{"formula": "LiRuF5", "sg": "P-1", "case": "(010) surface, from the bulk band edges", "xc": "ML-hybrid DFT (HSE06)", "ionization potential [eV]": 8.8}
{"formula": "Cs2Pa6ZnSe2O21", "sg": "Cmce", "case": "(001) surface, from the bulk band edges", "xc": "ML-hybrid DFT (HSE06)", "ionization potential [eV]": 5.6}
{"formula": "CaCdTe2", "sg": "I-42d", "case": "(110) facet, from the bulk band edges", "xc": "ML-hybrid DFT (HSE06)", "ionization potential [eV]": 5.9}
{"formula": "BaLaNiBiW4O13", "sg": "P1", "case": "(100) facet, from the bulk band edges", "xc": "ML-hybrid DFT (HSE06)", "ionization potential [eV]": 4.1}
{"formula": "NaZnPO4 (sodium zinc phosphate)", "sg": "Pna21", "case": "(100) facet, from the bulk band edges", "xc": "ML-DFT (r2SCAN)", "ionization potential [eV]": 6.9}
{"formula": "Cs3Au2F11", "sg": "P21/c", "case": "(001) facet, from the bulk band edges", "xc": "ML-hybrid DFT (HSE06)", "ionization potential [eV]": 8.5}
{"formula": "Mg2ZrSb2As4O19", "sg": "P-31c", "case": "(10-12) facet, from the bulk band edges", "xc": "ML-DFT (r2SCAN)", "ionization potential [eV]": 8.4}
{"formula": "KHf2N3", "sg": "I4/mmm", "case": "(110) facet, from the bulk band edges", "xc": "ML-DFT (r2SCAN)", "ionization potential [eV]": 3.6}
{"formula": "Hf3PbO8", "sg": "P-1", "case": "(010) facet, from the bulk band edges", "xc": "ML-DFT (r2SCAN)", "ionization potential [eV]": 7.3}
{"formula": "Ni2W3O8", "sg": "C2/c", "case": "(110) facet, from the bulk band edges", "xc": "ML-r2SCAN+U", "ionization potential [eV]": 5.3}
{"formula": "HfSiO4 (hafnium silicate)", "sg": "I41/a", "case": "(101) facet, from the bulk band edges", "xc": "ML-hybrid DFT (HSE06)", "ionization potential [eV]": 7.8}
{"formula": "Mn3VS4", "sg": "Pm-3m", "case": "(221) facet, from the bulk band edges", "xc": "ML-r2SCAN+rVV10", "ionization potential [eV]": 4.8}
{"formula": "Ca2Ti3O8", "sg": "C2/m", "case": "(110) facet, from the bulk band edges", "xc": "ML-r2SCAN+U", "ionization potential [eV]": 6.5}
{"formula": "Cd4Mn2O7", "sg": "Cmce", "case": "(100) facet, from the bulk band edges", "xc": "ML-hybrid DFT (HSE06)", "ionization potential [eV]": 5.6}
{"formula": "LiNi4O8", "sg": "C2/m", "case": "(20-1) facet, from the bulk band edges", "xc": "ML-r2SCAN+U", "ionization potential [eV]": 6.8}
{"formula": "Al5Si2Ag5Ge3Se20", "sg": "I-4", "case": "(102) facet, from the bulk band edges", "xc": "ML-r2SCAN+rVV10", "ionization potential [eV]": 6.1}
{"formula": "MnAlSi", "sg": "Fdd2", "case": "(010) facet, from the bulk band edges", "xc": "ML-hybrid DFT (HSE06)", "ionization potential [eV]": 4.8}
{"formula": "MgZn3Se4", "sg": "I-42m", "case": "(001) facet, from the bulk band edges", "xc": "ML-DFT (r2SCAN)", "ionization potential [eV]": 5.9}
{"formula": "BeGaSi8C4N7", "sg": "P-4m2", "case": "(115) facet, from the bulk band edges", "xc": "ML-hybrid DFT (HSE06)", "ionization potential [eV]": 6.4}
{"formula": "CdInAlSe4", "sg": "I-4", "case": "(110) facet, from the bulk band edges", "xc": "ML-r2SCAN+rVV10", "ionization potential [eV]": 6.5}
{"formula": "TiTlGaO5", "sg": "P63/m", "case": "(10-11) facet, from the bulk band edges", "xc": "ML-DFT (r2SCAN)", "ionization potential [eV]": 6.9}
{"formula": "Ga2Nb3F9", "sg": "C2/m", "case": "(11-2) surface, from the bulk band edges", "xc": "ML-hybrid DFT (HSE06)", "ionization potential [eV]": 5.0}
{"formula": "In2PbS4", "sg": "C2/m", "case": "(100) surface, from the bulk band edges", "xc": "ML-r2SCAN+rVV10", "ionization potential [eV]": 5.1}
{"formula": "ZnHg2Se3", "sg": "Imm2", "case": "(100) facet, from the bulk band edges", "xc": "ML-hybrid DFT (HSE06)", "ionization potential [eV]": 5.8}
{"formula": "Fe2TiO5", "sg": "Cmcm", "case": "(041) surface, from the bulk band edges", "xc": "ML-r2SCAN+U", "ionization potential [eV]": 6.6}
{"formula": "CaTi5O11", "sg": "Pnma", "case": "(100) facet, from the bulk band edges", "xc": "ML-hybrid DFT (HSE06)", "ionization potential [eV]": 7.3}
{"formula": "Cs2Cu3GaS4", "sg": "Ibam", "case": "(110) facet, from the bulk band edges", "xc": "ML-hybrid DFT (HSE06)", "ionization potential [eV]": 4.3}
{"formula": "CsSrFe3O6", "sg": "P21", "case": "(10-3) surface, from the bulk band edges", "xc": "ML-r2SCAN+U", "ionization potential [eV]": 5.4}
{"formula": "Ba3Bi2O6", "sg": "P-1", "case": "(011) surface, from the bulk band edges", "xc": "ML-hybrid DFT (HSE06)", "ionization potential [eV]": 4.7}
{"formula": "KLuS2 (potassium lutetium sulfide)", "sg": "R-3m", "case": "(01-15) facet, from the bulk band edges", "xc": "ML-r2SCAN+rVV10", "ionization potential [eV]": 4.9}
{"formula": "K2AuSb", "sg": "Cmcm", "case": "(110) facet, from the bulk band edges", "xc": "ML-hybrid DFT (HSE06)", "ionization potential [eV]": 2.8}
{"formula": "Mg4SrS5", "sg": "I-4m2", "case": "(001) facet, from the bulk band edges", "xc": "ML-hybrid DFT (HSE06)", "ionization potential [eV]": 5.6}